1L InSe/Os(10-10) interface by ML-r2SCAN+rVV10 with HSE06 band edges (remark: this method failed a lab check) → electron barrier 1.02 eV
TaO2(100)/Ta2AlC(0001) interface by ML-r2SCAN+rVV10 (remark: this method failed a lab check) → work of separation 3.16 J/m²
crystalline Zr3TaN4 on amorphous ZrO2 by ML-r2SCAN (remark: a learned potential made the glass) → unrelaxed work of separation 1.98 J/m²
Na2Zn2GeS5 (No. 4) by ML-r2SCAN → electronic permittivity 4.44